Formula  Symmetry  Case  Functional  Remark  Defect formation energy at mid-gap [eV]
KPt2Se3  R-3m  Se on K's site, in the growth that favours it most  ML-r²SCAN+rVV10 with HSE06 band edges  further charges may be stable  1.4